{"formula": "hexagonal Th₅Tc₃", "sg": "P6₃/mcm", "case": "(213̄0) facet", "xc": "ML-RPBE", "Ead of H using RPBE [eV]": -0.70}
{"formula": "crystalline Al3Mo on amorphous ZrO2 with 7 O/nm² between them", "xc": "ML-DFT (r2SCAN)", "remark": "a learned potential made the glass; this method failed a lab check", "gate electrode EWF [eV]": 3.61}
{"formula": "film of cubic Nb₃Ge(111) on chalcopyrite-type ZnSnSb₂(100)", "xc": "ML-r2SCAN+rVV10 with HSE06 band edges", "remark": "this method failed a lab check", "n-type Schottky barrier height [eV]": 0.35}
{"formula": "tetragonal LuPO₄(100) grown on cubic ZnAl₂O₄(100)", "xc": "ML-r2SCAN+rVV10 with HSE06 band edges", "valence-band edge of the film above that of the substrate [eV]": -0.22}
{"formula": "SrZrO₃/Y₀.₅La₀.₅ScO₃ heterostructure, pseudomorphic on SrZrO₃(001)", "xc": "an ML model of a dielectric-dependent hybrid with spin–orbit coupling", "remark": "this method failed a lab check", "valence-band edge of the first layer above that of the second layer [eV]": -0.56}
{"formula": "cubic Ba₂CaH₆", "sg": "Fm3̄m", "case": "V_H", "xc": "ML-r2SCAN with HSE06 band edges", "remark": "further charges may be stable", "acceptor ionization energy (0/-) [eV]": 3.57}
{"formula": "triclinic P₁₉H₁₄N₂O₄", "sg": "P1̄", "xc": "ML-hybrid DFT (HSE06)", "predicted band-gap energy [eV]": 2.44}
{"formula": "β-Ga₁.₇₅In₀.₂₅O₃/β-Ga₀.₅Al₁.₅O₃ heterostructure, pseudomorphic on β-In₀.₂₅Ga₁.₇₅O₃(001)", "xc": "an ML model of a dielectric-dependent hybrid with spin–orbit coupling", "remark": "this method failed a lab check", "valence-band edge of the first layer above that of the second layer [eV]": 0.25}
{"formula": "antifluorite K₂Te(111) grown on tetragonal LaCuOS(001)", "xc": "ML-r2SCAN+rVV10 with HSE06 band edges", "valence-band edge of the film above that of the substrate [eV]": -0.63}
{"formula": "glassy Sn₀.₂₇In₀.₁₅Te₀.₅₈", "xc": "ML-DFT (r2SCAN)", "remark": "a learned potential made the glass", "total dielectric constant (electronic + ionic)": 34.6}
{"formula": "tetragonal Ca₃ZnON₂", "sg": "P4/mmm", "case": "(101) facet, from the bulk band edges", "xc": "ML-DFT (r2SCAN)", "ionization potential [eV]": 2.33}
{"formula": "orthorhombic CaPtSi₃", "sg": "Pbam", "xc": "ML-PBEsol with spin–orbit coupling", "bulk resistivity at room temperature [μΩ·cm]": 34.8}
{"formula": "β-Ga₂O₃(010)/Hf₂Si interface", "xc": "ML-r2SCAN with HSE06 band edges", "remark": "this method failed a lab check", "n-type Schottky barrier height [eV]": 0.08}
{"formula": "monoclinic CaNiN₃", "sg": "C2/m", "case": "at 300 K", "xc": "ML-DFT (r2SCAN)", "lattice thermal conductivity without isotope scattering [W m⁻¹ K⁻¹]": 3.3}
{"formula": "tetragonal ZrVO₄", "sg": "P4̄2₁m", "xc": "ML-r2SCAN+U", "bulk elastic modulus [GPa]": 227}
{"formula": "rhombohedral RbLuS₂(101̄1) grown on cubic KZnF₃(100)", "xc": "ML-r2SCAN+rVV10 with HSE06 band edges", "valence-band edge of the film above that of the substrate [eV]": 2.93}